Surrogate-model predictions

I4/mmm In(101) on Pnna BiNbO4(010)
functional: estimated r²SCAN+rVV10
remark: this method failed a lab check: work of separation
work of separation (WoS): 0.9 J/m^2

cubic AgI(110) grown on orthorhombic BaTiO3(010)
functional: estimated r²SCAN+rVV10
work of separation (WoS): 0.41 J/m^2

trigonal Sb2Te(0001) grown on tetragonal Ca4As2O(001)
functional: estimated r²SCAN+rVV10
remark: this method failed a lab check: work of separation
work of separation (WoS): 0.45 J/m^2

hexagonal Ti2AlC(0001) grown on cubic Li3Sb(111)
functional: estimated r²SCAN+rVV10
remark: this method failed a lab check: work of separation
work of separation (WoS): 1.62 J/m^2

tetragonal MoSi2(101) grown on orthorhombic As2O5(101)
functional: estimated r²SCAN+rVV10
remark: this method failed a lab check: work of separation
work of separation (WoS): 2.83 J/m^2

tetragonal Ta3B2(100) grown on cubic RuTe2(100)
functional: estimated r²SCAN+rVV10
remark: this method failed a lab check: work of separation
work of separation (WoS): 2.53 J/m^2

tetragonal NbP(001) grown on cubic AgBr(100)
functional: estimated r²SCAN+rVV10
remark: this method failed a lab check: work of separation
work of separation (WoS): 2.01 J/m^2

rhombohedral Ti5Al2C3(0001) grown on tetragonal Hf2Ge(211)
functional: estimated r²SCAN+rVV10
work of separation (WoS): 3.85 J/m^2